ML estimates for real and hypothetical materials

With ML-r2SCAN, we obtain for CuBiBr4 (space group I4_1/a, tetragonal) a heat of formation of -0.6 eV atom⁻¹.
Calculations on C10H17NO5S (space group P-1, triclinic) with ML-r2SCAN+rVV10 yield an average electron effective mass of 8 m_e.
Calculations on one manganese and one boron atom with their lattice sites swapped in Fe2MnB (space group P4_2/n, tetragonal) (charge: 0) with ML-r2SCAN yield a total energy change on exchanging the positions of two nearby atoms of 2.0 eV.
With ML-r2SCAN, we obtain for Mg34CaB70 (space group P6/m, hexagonal) an estimated bandgap energy of 0.0 eV.
Calculations on TiAl2 in contact with BeTe(110) with ML-r2SCAN yield an interfacial energy of 1.1 J m⁻².
Calculations on interstitial magnesium (Mg_i) in ordered MgTe0.4Se0.2S0.4 (space group F-43m, cubic) with ML-DD-RSH-CAM (remark: further charges may be stable) yield a (+/0) CTL above the VBM of 3.2 eV.
With ML-r2SCAN with HSE06 band edges, we obtain for a molybdenum vacancy (VMo) in MoYF6 (space group R-3, rhombohedral) (remark: further charges may be stable) a (+/0) CTL above the VBM of 1.3 eV.
Calculations on Pd3Cs2 (space group C2/m, monoclinic) with ML-r2SCAN yield an estimated bandgap energy of 0.0 eV.
Calculations on Ga3Mn8Hf (space group P3m1, trigonal) with ML-r2SCAN yield a heat of formation of -0.1 eV atom⁻¹.
With ML-r2SCAN with HSE06 band edges, we obtain for Ho on Ag's site in AgCuGa2O4 (space group P-6m2) (in the growth that favours it most) (remark: further charges may be stable) a formation energy ΔEf with the Fermi level at the center of the bandgap of 5.3 eV.
Calculations on NaTaO3(120) with a CuPd(110) overlayer with ML-r2SCAN+rVV10 (remark: this method failed a lab check) yield an interfacial work of separation of 0.8 J m⁻².
With ML-r2SCAN, we obtain for the (001) facet of Ru2YSiC (space group Cmcm, orthorhombic) a work function of 3.3 eV.
With ML-r2SCAN+rVV10 with HSE06 band edges, we obtain for the hexagonal InN(0001)A/cubic CaSe(100) interface a valence band offset (film relative to the substrate) of 0.0 eV.
Calculations on the body-centered cubic Mo(100)/tetragonal InGaSb2(112) [zincblende (110)] interface with ML-r2SCAN+rVV10 with HSE06 band edges (remark: this method failed a lab check) yield an n-type Schottky barrier of 0.1 eV.
Calculations on Zr4HfSc7 (space group P2/m, monoclinic) with ML-r2SCAN yield an estimated bandgap energy of 0.0 eV.
Calculations on the amorphous Ta0.9Sr0.1O2.35–4H-SiC interface with ML-r2SCAN with hybrid band edges (remark: a learned potential made the glass; this method failed a lab check) yield a conduction band offset (insulator relative to the semiconductor) of 0.3 eV.